Surrogate-model predictions

orthorhombic LaRh (010)/orthorhombic YGe (010) | ML-estimated r2SCAN+rVV10 | work of separation 2.01 J/m²
tetragonal ZnCN2 (110)/orthorhombic InGaN2 (100) [wurtzite (11-20)] | ML-estimated r2SCAN+rVV10 | work of separation 1.11 J/m²
orthorhombic BaAg2 (011)/D03 LaMg3 (111) | ML-estimated r2SCAN+rVV10 | work of separation 1.44 J/m²
cubic Tl2PtCl6 (100)/tetragonal HgI2 (001) | ML-estimated r2SCAN+rVV10 | work of separation 0.15 J/m²
trigonal TiS2 (0001)/cubic SrS (100) | ML-estimated r2SCAN+rVV10 | work of separation 0.44 J/m²
Fm-3m Co2FeSi(110) on Fm-3m Au(100) | ML-estimated r2SCAN+rVV10 | work of separation 3.03 J/m²
C2/m Nb2Se(100) on Fm-3m K2Te(110) | ML-estimated r2SCAN+rVV10 (remark: this method failed a lab check: work of separation) | work of separation 0.6 J/m²
cubic HfB12 (110)/half-Heusler TaRuSb (110) | ML-estimated r2SCAN+rVV10 (remark: this method failed a lab check: work of separation) | work of separation 3.71 J/m²
monoclinic TaAs2 (20-1)/monoclinic TaSe3 (001) | ML-estimated r2SCAN+rVV10 | work of separation 0.61 J/m²
hexagonal Si3N4 (10-10)/hexagonal CaP (10-10) | ML-estimated r2SCAN+rVV10 | work of separation 3.09 J/m²
orthorhombic Ir2Si (010)/post-perovskite CaPtO3 (110) | ML-estimated r2SCAN+rVV10 (remark: this method failed a lab check: work of separation) | work of separation 2.95 J/m²
cubic TaIr3 (100)/cubic ZnSe (100) | ML-estimated r2SCAN+rVV10 (remark: this method failed a lab check: work of separation) | work of separation 2.76 J/m²
fcc Cu (100)/orthorhombic GdAlO3 (001) | ML-estimated r2SCAN+rVV10 (remark: this method failed a lab check: work of separation) | work of separation 1.22 J/m²
L12 VRh3 (100)/tetragonal CuGaSe2 (110) | ML-estimated r2SCAN+rVV10 (remark: this method failed a lab check: work of separation) | work of separation 2.54 J/m²
rhombohedral LaSb5O12 (10-14)/ferroelectric orthorhombic ZrO2 (110) | ML-estimated r2SCAN+rVV10 | work of separation 1.38 J/m²
Sr(001) on Ta2Si(112) (CuAl2 structure) | ML-estimated r2SCAN+rVV10 (remark: this method has passed no lab check, and failed one on pairs that react) | work of separation 1.84 J/m²
F-43m InAs(100) on I4/mmm Sr3Ti2O7(001) | ML-estimated r2SCAN+rVV10 | work of separation 0.64 J/m²
fcc Ag (111)/cubic RuAl (110) | ML-estimated r2SCAN+rVV10 | work of separation 2.71 J/m²
P63/mmc Tl(0001) on Im-3m Li(110) | ML-estimated r2SCAN+rVV10 | work of separation 1.18 J/m²
cubic YPd3 (100)/hexagonal WC (10-11) | ML-estimated r2SCAN+rVV10 | work of separation 3.76 J/m²
orthorhombic LaYO3 (001)/orthorhombic InOF (101) | ML-estimated r2SCAN+rVV10 | work of separation 2.03 J/m²
cubic CoSi2 (111)/monoclinic CoGe (100) | ML-estimated r2SCAN+rVV10 | work of separation 2.67 J/m²
tetragonal W5Si3 (110)/CsCl-type PrCd (110) | ML-estimated r2SCAN+rVV10 | work of separation 2.81 J/m²
La(111) on V-ended V3Si(001) (A15 structure) | ML-estimated r2SCAN+rVV10 (remark: this method has passed no lab check, and failed one on pairs that react) | work of separation 2.85 J/m²
monoclinic NbTe2 (20-1)/hexagonal Hf3Al3C5 (0001) | ML-estimated r2SCAN+rVV10 | work of separation 1.6 J/m²
tetragonal TiAl3 (001)/hexagonal Ru (10-11) | ML-estimated r2SCAN+rVV10 | work of separation 5.22 J/m²
fcc Cu (111)/anti-Ruddlesden–Popper Ca4Bi2O (001) | ML-estimated r2SCAN+rVV10 (remark: this method failed a lab check: work of separation) | work of separation 1.28 J/m²
rock-salt HgPo (100)/hexagonal Mo2GaC (0001) | ML-estimated r2SCAN+rVV10 | work of separation 3.13 J/m²
hexagonal Mg (0001)/trigonal Ni2In3 (0001) | ML-estimated r2SCAN+rVV10 | work of separation 1.6 J/m²
Pt(111) on MoN-ended MoN(11−20) (δ-MoN structure) | ML-estimated r2SCAN+rVV10 (remark: this method has passed no lab check, and failed one on pairs that react) | work of separation 3.62 J/m²
CuZn (110) in contact with Al-terminated Nb2AlC (0001) | ML-estimated r2SCAN+rVV10 (remark: this method has passed no lab check, and failed one on pairs that react) | work of separation 2.92 J/m²
Cu3Au (111) in contact with ZrSi2 (001) | ML-estimated r2SCAN+rVV10 (remark: this method has passed no lab check, and failed one on pairs that react) | work of separation 2.66 J/m²